Calculated results with some random noise added

{"formula": "4H-SiC", "sg": "P63mc", "case": "defect pair of P incorporated on the Si sublattice and F incorporated on the C sublattice", "xc": "approximate hybrid DFT (HSE06)", "(+2/+3) triple donor level above the valence band [eV]": 0.48}